Learned estimates of DFT results for known or invented materials

Q: What does ML-r²SCAN shifted to the HSE06 gap give for lithium tin selenide (Li$_4$SnSe$_4$) (space group I$\bar{4}$2m, No. 121)?
A: The Abbe number is 11.

Task: estimate the ML-r²SCAN shifted to the HSE06 gap result for strontium oxide (SrO$_2$) (space group P4$_2$/mnm, No. 136).
Answer: Abbe number 49

Q: What does ML-r²SCAN shifted to the HSE06 gap give for BiCu2NbO6 (space group P-1)?
A: The Abbe number is 15.

Q: What does ML-r²SCAN shifted to the HSE06 gap give for BiHg$_6$TiScO$_{12}$ (space group P$\bar{1}$, No. 2)?
A: The Abbe number is 11.

Q: What does ML-r²SCAN shifted to the HSE06 gap give for RbBiS$_2$O$_8$ (space group R$\bar{3}$, No. 148)?
A: The Abbe number is 40.

Q: What does ML-r²SCAN shifted to the HSE06 gap give for TlAg2RhF6 (space group R-3)?
A: The Abbe number is 22.

Task: estimate the ML-r²SCAN+rVV10 shifted to the HSE06 gap result for C$_{10}$H$_{12}$CuN$_2$O$_8$Pa$_2$ (space group P2$_1$, No. 4).
Answer: Abbe number 39

Q: What does ML-r²SCAN+rVV10 shifted to the HSE06 gap give for Fr$_4$BrClF$_2$ (space group Imma, No. 74)?
A: The Abbe number is 44.

Task: estimate the ML-r²SCAN+rVV10 shifted to the HSE06 gap result for C$_6$H$_2$Cl$_3$OTl (space group C2/c, No. 15).
Answer: Abbe number 17

Task: estimate the ML-r²SCAN+rVV10 shifted to the HSE06 gap result for Se$_8$Ni$_8$NO$_9$Pr (space group P$\bar{1}$, No. 2).
Answer: Abbe number 8

Task: estimate the ML-r²SCAN+rVV10 shifted to the HSE06 gap result for VTaBeBi$_2$O$_9$ (space group Cm, No. 8).
Answer: Abbe number 22

Q: What does ML-r²SCAN+rVV10 shifted to the HSE06 gap give for C$_4$H$_{11}$NO$_2$B (space group Pmn2$_1$, No. 31)?
A: The Abbe number is 69.

Task: estimate the ML-r²SCAN+rVV10 shifted to the HSE06 gap result for Rb3Cu6Ag4Ge2Br14F3 (space group Cmcm).
Answer: Abbe number 12

Task: estimate the ML-r²SCAN+U shifted to the HSE06 gap result for chromium copper palladium oxide (Cr$_{20}$Cu$_3$Pd$_3$O$_{36}$) (space group P$\bar{3}$, No. 147).
Answer: Abbe number 10

Task: estimate the ML-r²SCAN+rVV10 shifted to the HSE06 gap result for C$_{10}$H$_{14}$N$_4$S$_2$ (space group P2$_1$/c, No. 14).
Answer: Abbe number 24

Q: What does ML-r²SCAN shifted to the HSE06 gap give for Bi$_3$Si$_2$O$_7$Cl$_3$ (space group P2$_1$, No. 4)?
A: The Abbe number is 30.

Q: What does ML-r²SCAN+rVV10 shifted to the HSE06 gap give for Ba$_5$As$_2$O$_2$ (space group Ima2, No. 46)?
A: The Abbe number is 6.2.

Q: What does ML-r²SCAN+rVV10 shifted to the HSE06 gap give for GaSr$_4$Ba$_2$IO$_{10}$ (space group P4/nmm, No. 129)?
A: The Abbe number is 31.

Task: estimate the ML-r²SCAN shifted to the HSE06 gap result for Li$_6$U$_5$O$_{23}$As$_2$ (space group P2$_1$/c, No. 14).
Answer: Abbe number 28

Task: estimate the ML-r²SCAN shifted to the HSE06 gap+SOC result for BaZrAs$_2$O$_8$ (space group C2/m, No. 12).
Answer: Abbe number 45

Task: estimate the ML-r²SCAN shifted to the HSE06 gap result for Fr$_2$ZrP$_2$O$_8$ (space group P$\bar{3}$m1, No. 164).
Answer: Abbe number 50

Q: What does ML-r²SCAN+U shifted to the HSE06 gap give for cesium potassium iron fluoride (CsK$_4$Fe$_4$F$_{16}$) (space group Pbcm, No. 57)?
A: The Abbe number is 37.

Task: estimate the ML-r²SCAN shifted to the HSE06 gap result for FeNpBF$_8$ (space group P1, No. 1).
Answer: Abbe number 54

Q: What does ML-r²SCAN shifted to the HSE06 gap give for Na3SeO4 (space group P2/c)?
A: The Abbe number is 19.